# Learned estimates of DFT results for known or invented materials (not simulated directly)

[ML-r2SCAN] crystalline Zr3Mo on an a-HfO2 substrate, with 4.5 interfacial O atoms per nm² (remark: a learned potential made the glass): work of adhesion Wad for rigid separation = 3.4 J m-2
[ML-r2SCAN] crystalline Nb3HfC4 on an a-ZrO2 substrate (remark: a learned potential made the glass): work of adhesion Wad for rigid separation = 1.9 J m-2
[ML-r2SCAN] La3Si on amorphous Al2O3 (remark: a learned potential made the glass): work of adhesion Wad for rigid separation = 3.0 J m-2
[ML-r2SCAN] crystalline Ni3Ti on an a-Al2O3 substrate (remark: a learned potential made the glass): work of adhesion Wad for rigid separation = 3.0 J m-2
[ML-r2SCAN] GaSi on an a-ZrO2 substrate (remark: a learned potential made the glass): work of adhesion Wad for rigid separation = 1.5 J m-2
[ML-r2SCAN] TiRh on amorphous Al2O3 (remark: a learned potential made the glass): work of adhesion Wad for rigid separation = 2.6 J m-2
[ML-r2SCAN] Zr3Sc on an a-HfO2 substrate (remark: a learned potential made the glass): work of adhesion Wad for rigid separation = 3.8 J m-2
[ML-r2SCAN] crystalline AlOs on an a-HfO2 substrate, with 7 interfacial O atoms per nm² (remark: a learned potential made the glass): work of adhesion Wad for rigid separation = 3.0 J m-2
[ML-r2SCAN] SbTa on an a-Al2O3 substrate, with 2 interfacial O atoms per nm² (remark: a learned potential made the glass): work of adhesion Wad for rigid separation = 1.0 J m-2
[ML-r2SCAN] largely disordered Pd3Mo on an a-ZrO2 substrate (remark: a learned potential made the glass): work of adhesion Wad for rigid separation = 2.0 J m-2
[ML-r2SCAN] PbFe3 on an a-Al2O3 substrate (remark: a learned potential made the glass): work of adhesion Wad for rigid separation = 0.2 J m-2
[ML-r2SCAN] crystalline W3ZrN4 on an a-ZrO2 substrate, with 7 interfacial O atoms per nm² (remark: a learned potential made the glass): work of adhesion Wad for rigid separation = 4.0 J m-2